Surrogate-model predictions

Task: estimate the ML-estimated r2SCAN+rVV10 result for YB$_2$(10-11) on a PtSi(100) substrate.
Answer: interfacial work of separation 3 J m-2

Task: estimate the ML-estimated r2SCAN+rVV10 result for I4/mcm Nb5Si3(101) on Immm RbO(011) (remark: this method failed a lab check: work of separation).
Answer: interfacial work of separation 0.8 J m-2

Task: estimate the ML-estimated r2SCAN+rVV10 result for BaMoO$_3$(100) on a ZnAl$_2$O$_4$(100) substrate (remark: this method failed a lab check: work of separation).
Answer: interfacial work of separation 2.5 J m-2

Q: What does ML-estimated r2SCAN+rVV10 give for WSi$_2$(110) on a SrMoO$_4$(001) substrate (remark: this method failed a lab check: work of separation)?
A: The interfacial work of separation is 1 J m-2.

Task: estimate the ML-estimated r2SCAN+rVV10 result for LuPd(110) on a SrZn$_2$P$_2$(10-11) substrate (remark: this method failed a lab check: work of separation).
Answer: interfacial work of separation 1.3 J m-2

Q: What does ML-estimated r2SCAN+rVV10 give for Fd-3m LaMg2(100) on I4/mmm MoSi2(001)?
A: The interfacial work of separation is 2.9 J m-2.

Q: What does ML-estimated r2SCAN+rVV10 give for Pm-3m NdHg(100) on P-3m1 MgCl2(0001) (remark: this method failed a lab check: work of separation)?
A: The interfacial work of separation is 0.3 J m-2.

Q: What does ML-estimated r2SCAN+rVV10 give for TiN(100) on an OsSb$_2$(101) substrate (remark: this method failed a lab check: work of separation)?
A: The interfacial work of separation is 1.4 J m-2.

Task: estimate the ML-estimated r2SCAN+rVV10 result for TaB$_2$(0001) on a GaAs(111)A substrate (remark: this method failed a lab check: work of separation).
Answer: interfacial work of separation 2.9 J m-2

Task: estimate the ML-estimated r2SCAN+rVV10 result for P63/mmc Co(0001) on P-3m1 La2O3(0001) (remark: this method failed a lab check: work of separation).
Answer: interfacial work of separation 1.3 J m-2

Q: What does ML-estimated r2SCAN+rVV10 give for cubic ZrO$_2$(111) on a K$_3$Sb(10-10) substrate?
A: The interfacial work of separation is 0.4 J m-2.

Q: What does ML-estimated r2SCAN+rVV10 give for Fm-3m La(111) on Pmn21 Cu2MgSiS4(010) (remark: this method failed a lab check: work of separation)?
A: The interfacial work of separation is 1.4 J m-2.

Task: estimate the ML-estimated r2SCAN+rVV10 result for ScAl$_3$(110) on a V$_2$GaC(10-10) substrate.
Answer: interfacial work of separation 2.2 J m-2

Task: estimate the ML-estimated r2SCAN+rVV10 result for Ti(10-10) on a CoGa(110) substrate.
Answer: interfacial work of separation 4.4 J m-2

Q: What does ML-estimated r2SCAN+rVV10 give for Zn$_2$SnO$_4$(100) [spinel (110)] on a NaAlF$_4$(010) substrate?
A: The interfacial work of separation is 0.7 J m-2.

Task: estimate the ML-estimated r2SCAN+rVV10 result for Au(111) on a SrPd$_5$(0001) substrate.
Answer: interfacial work of separation 2.9 J m-2

Task: estimate the ML-estimated r2SCAN+rVV10 result for CuZn(110) deposited on sinoite-type Si$_2$N$_2$O(110) (remark: this method failed its lab check).
Answer: interfacial work of separation 1.7 J m-2

Task: estimate the ML-estimated r2SCAN+rVV10 result for ScS(100) on a LuPd(100) substrate.
Answer: interfacial work of separation 1.6 J m-2

Q: What does ML-estimated r2SCAN+rVV10 give for BaAgSb(11-20) on a CaCd$_2$Sb$_2$(0001) substrate?
A: The interfacial work of separation is 1 J m-2.

Q: What does ML-estimated r2SCAN+rVV10 give for Im-3m Fe(110) on Im-3m Mo(100)?
A: The interfacial work of separation is 4.5 J m-2.

Task: estimate the ML-estimated r2SCAN+rVV10 result for Co$_2$B(101) on a tetragonal YSi$_2$(101) substrate.
Answer: interfacial work of separation 4.1 J m-2

Q: What does ML-estimated r2SCAN+rVV10 give for I41md NbP(103) on P42/mnm NiF2(110) (remark: this method failed a lab check: work of separation)?
A: The interfacial work of separation is 0.7 J m-2.

Q: What does ML-estimated r2SCAN+rVV10 give for Fm-3m HoS(100) on Pm-3m LaSn3(100)?
A: The interfacial work of separation is 1.2 J m-2.

Q: What does ML-estimated r2SCAN+rVV10 give for Ir(001) on AlN(11−20) (wurtzite structure) (remark: this method failed its lab check)?
A: The interfacial work of separation is 3.1 J m-2.

Q: What does ML-estimated r2SCAN+rVV10 give for CdZnTe$_2$(100) [zincblende (110)] on a ZnCl$_2$(010) substrate?
A: The interfacial work of separation is 0.5 J m-2.

Task: estimate the ML-estimated r2SCAN+rVV10 result for P63/mmc Be(0001) on F-43m SiC(111)B (remark: this method failed a lab check: work of separation).
Answer: interfacial work of separation 3.1 J m-2

Task: estimate the ML-estimated r2SCAN+rVV10 result for Cu(110) on a LaPd$_3$(100) substrate.
Answer: interfacial work of separation 3.4 J m-2

Task: estimate the ML-estimated r2SCAN+rVV10 result for V$_3$Sb(111) on a Zn(0001) substrate.
Answer: interfacial work of separation 2.9 J m-2

Task: estimate the ML-estimated r2SCAN+rVV10 result for Pm-3m HfRu(100) on Fm-3m Rh(110).
Answer: interfacial work of separation 5.8 J m-2

Task: estimate the ML-estimated r2SCAN+rVV10 result for tetragonal YSi$_2$(001) on a ScPO$_4$(110) substrate (remark: this method failed a lab check: work of separation).
Answer: interfacial work of separation 0.4 J m-2

Task: estimate the ML-estimated r2SCAN+rVV10 result for MnTe(0001) on a wurtzite CuI(10-10) substrate.
Answer: interfacial work of separation 0.5 J m-2

Q: What does ML-estimated r2SCAN+rVV10 give for I4/mmm VNi3(112) on P212121 As2O5(110) (remark: this method failed a lab check: work of separation)?
A: The interfacial work of separation is 2.2 J m-2.